Within ML-DFT (r2SCAN), Zr-Ca-Al metallic glass (27 at.% Ca and 17 at.% Al, balance Zr) (remark: a learned potential made the glass; the modulus is about 15% above a fully relaxed glass's) is found to have a Young's modulus of 46.5 GPa.
Within ML-DFT (r2SCAN), a-Ta-C (47 at.% C, balance Ta) (remark: a learned potential made the glass; the modulus is about 15% above a fully relaxed glass's) is found to have a Young's modulus of 231 GPa.
amorphous silicon aluminum titanium oxide (Al/(Si+Al+Ti) = 0.21, Ti/(Si+Al+Ti) = 0.12) was studied in ML-r2SCAN+rVV10 (remark: a learned potential made the glass), where its Young's modulus equals 72 GPa.
a-SiC₃.₂₅N₀.₇₅ (3.153 g/cm3) was studied in ML-r2SCAN+rVV10 (remark: a learned potential made the glass), where its Young's modulus equals 410 GPa.
amorphous tantalum yttrium silicon oxide (Y/(Ta+Y+Si) = 0.33, Si/(Ta+Y+Si) = 0.31) was studied in ML-r2SCAN+rVV10 (remark: a learned potential made the glass), where its Young's modulus equals 89 GPa.
Within ML-DFT (r2SCAN), Ni-W-Si metallic glass (13 at.% W and 11 at.% Si, balance Ni) (remark: a learned potential made the glass; the modulus is about 15% above a fully relaxed glass's) is found to have a Young's modulus of 144 GPa.
amorphous Fe57Hf27Co8Si8 was studied in ML-DFT (r2SCAN) (remark: a learned potential made the glass; the modulus is about 15% above a fully relaxed glass's), where its Young's modulus equals 130 GPa.
amorphous Hf67La33 oxynitride with 28% N was studied in ML-r2SCAN+rVV10 (remark: a learned potential made the glass), where its Young's modulus equals 119 GPa.
amorphous Si44Te40S16 was studied in ML-r2SCAN+rVV10 (remark: a learned potential made the glass), where its Young's modulus equals 24.2 GPa.
Within ML-r2SCAN+rVV10, a-Sb-S-Si (27 at.% S and 10 at.% Si, balance Sb) (remark: a learned potential made the glass) is found to have a Young's modulus of 27.0 GPa.
Within ML-r2SCAN+rVV10, a-Si₀.₆₀₉N₀.₃₉₁:H (13 at.% H, 2.355 g/cm3) (remark: a learned potential made the glass) is found to have a Young's modulus of 133 GPa.
Within ML-r2SCAN+rVV10, a-Ge-Te (49 at.% Te, balance Ge) (remark: a learned potential made the glass) is found to have a Young's modulus of 30.7 GPa.
Within ML-r2SCAN+rVV10, amorphous Zr55Ti28Se17 oxide (remark: a learned potential made the glass) is found to have a Young's modulus of 110 GPa.
amorphous silicon magnesium boron oxide (Mg/(Si+Mg+B) = 0.18, B/(Si+Mg+B) = 0.08) was studied in ML-r2SCAN+rVV10 (remark: a learned potential made the glass), where its Young's modulus equals 68 GPa.
Within ML-DFT (r2SCAN), Sr-Ni metallic glass (34 at.% Ni, balance Sr) (remark: a learned potential made the glass; the modulus is about 15% above a fully relaxed glass's) is found to have a Young's modulus of 20.6 GPa.
Ta-Ni-Al metallic glass (24 at.% Ni and 19 at.% Al, balance Ta) was studied in ML-DFT (r2SCAN) (remark: a learned potential made the glass; the modulus is about 15% above a fully relaxed glass's), where its Young's modulus equals 149 GPa.
Within ML-r2SCAN+rVV10, amorphous lanthanum titanium yttrium oxide (Ti/(La+Ti+Y) = 0.19, Y/(La+Ti+Y) = 0.07) (remark: a learned potential made the glass) is found to have a Young's modulus of 86 GPa.
a-As-Zn-Te (33 at.% Zn and 32 at.% Te, balance As) was studied in ML-r2SCAN+rVV10 (remark: a learned potential made the glass), where its Young's modulus equals 34.9 GPa.
a-YScZrHfON (27.9 at.% Y, 7.5 at.% Sc, 4.6 at.% Zr, 1.7 at.% Hf, 43.8 at.% O and 14.6 at.% N) was studied in ML-r2SCAN+rVV10 (remark: a learned potential made the glass), where its Young's modulus equals 117 GPa.
a-Se-Si-Ge-As (24 at.% Si, 23 at.% Ge and 8 at.% As, balance Se) was studied in ML-r2SCAN+rVV10 (remark: a learned potential made the glass), where its Young's modulus equals 29.9 GPa.
Within ML-r2SCAN+rVV10, a-IGTO (In:Ga:Sn = 68:23:9) (remark: a learned potential made the glass) is found to have a Young's modulus of 112 GPa.
amorphous Co76P19Cr5 was studied in ML-DFT (r2SCAN) (remark: a learned potential made the glass; the modulus is about 15% above a fully relaxed glass's), where its Young's modulus equals 163 GPa.
amorphous Si45Al36P19 oxide was studied in ML-r2SCAN+rVV10 (remark: a learned potential made the glass), where its Young's modulus equals 72 GPa.
amorphous silicon niobium oxide (Si₀.₈Nb₀.₂O₂.₁) was studied in ML-r2SCAN+rVV10 (remark: a learned potential made the glass), where its Young's modulus equals 60 GPa.
amorphous hafnium aluminum barium strontium oxide (Al/(Hf+Al+Ba+Sr) = 0.17, Ba/(Hf+Al+Ba+Sr) = 0.14, Sr/(Hf+Al+Ba+Sr) = 0.13) was studied in ML-r2SCAN+rVV10 (remark: a learned potential made the glass), where its Young's modulus equals 101 GPa.
a-SiC₁.₄₃₉ (2.618 g/cm3) was studied in ML-r2SCAN+rVV10 (remark: a learned potential made the glass), where its Young's modulus equals 257 GPa.
Within ML-r2SCAN+rVV10, a-ZrHfBON (15.4 at.% Zr, 14.6 at.% Hf, 7.5 at.% B, 45 at.% O and 17.5 at.% N) (remark: a learned potential made the glass) is found to have a Young's modulus of 140 GPa.
Within ML-r2SCAN+rVV10, amorphous hafnium tungsten barium oxide (W/(Hf+W+Ba) = 0.37, Ba/(Hf+W+Ba) = 0.22) (remark: a learned potential made the glass) is found to have a Young's modulus of 57 GPa.
amorphous hafnium zirconium silicon tantalum oxide (Zr/(Hf+Zr+Si+Ta) = 0.31, Si/(Hf+Zr+Si+Ta) = 0.14, Ta/(Hf+Zr+Si+Ta) = 0.11) was studied in ML-r2SCAN+rVV10 (remark: a learned potential made the glass), where its Young's modulus equals 125 GPa.
Within ML-r2SCAN+rVV10, a-LaBON (26 at.% La, 22.1 at.% B, 11.4 at.% O and 40.5 at.% N) (remark: a learned potential made the glass) is found to have a Young's modulus of 76 GPa.
Within ML-r2SCAN+rVV10, amorphous tin zinc gallium oxide (Zn/(Sn+Zn+Ga) = 0.39, Ga/(Sn+Zn+Ga) = 0.19) (remark: a learned potential made the glass) is found to have a Young's modulus of 116 GPa.
Within ML-r2SCAN+rVV10, amorphous aluminum germanium zirconium oxide (Ge/(Al+Ge+Zr) = 0.3, Zr/(Al+Ge+Zr) = 0.2) (remark: a learned potential made the glass) is found to have a Young's modulus of 123 GPa.